Estimates for ideal, clean interfaces

Q: What does estimated r²SCAN+rVV10 give for P6222 NbGe2(10-11) on R-3c Al2O3(11-23) (remark: this method failed a lab check: work of separation)?
A: The work of separation W_sep is 1.62 J/m2.